P21/m TaS3(10-1) on Fm-3m YP(100) was studied in ML-r2SCAN+rVV10 (remark: this method failed a lab check), where its work of separation per unit area equals 0.49 J/m².

Within ML-r2SCAN+rVV10, Fm-3m SrF2(110) on Fm-3m HfN(100) (remark: this method failed a lab check) is found to have a work of separation per unit area of 1.05 J/m².

Within ML-r2SCAN+rVV10, a xenon(100) (Fm$\bar{3}$m)/yttrium monosilicide (111) (Cmcm) stack (remark: this method failed a lab check) is found to have a work of separation per unit area of 0.23 J/m².

a sodium chloride (110) (Fm$\bar{3}$m)/Pt$_{2}$Si$_{3}$(0001) (P6$_{3}$/mmc) stack was studied in ML-r2SCAN+rVV10 (remark: this method failed a lab check), where its work of separation per unit area equals 0.62 J/m².

Within ML-r2SCAN+rVV10, a molybdenum monocarbide (10$\bar{1}$0) (P$\bar{6}$m2)/AlInN$_{2}$(010) (Pmc2$_{1}$) [wurtzite (10-10)] stack (remark: this method failed a lab check) is found to have a work of separation per unit area of 2.44 J/m².

a titanium dioxide (101) (P4$_{2}$/mnm)/molybdenum diselenide (0001) (P6$_{3}$/mmc) stack, lattice match 2 was studied in ML-r2SCAN+rVV10 (remark: this method failed a lab check), where its work of separation per unit area equals 0.39 J/m².

a silver(111) (Fm$\bar{3}$m)/niobium pentoxide (100) (C2/c) stack was studied in ML-r2SCAN+rVV10 (remark: this method failed a lab check), where its work of separation per unit area equals 0.68 J/m².

a Mg$_{2}$NF(001) (I4$_{1}$/amd)/magnesium fluoride (100) (P4$_{2}$/mnm) stack was studied in ML-r2SCAN+rVV10 (remark: this method failed a lab check), where its work of separation per unit area equals 0.93 J/m².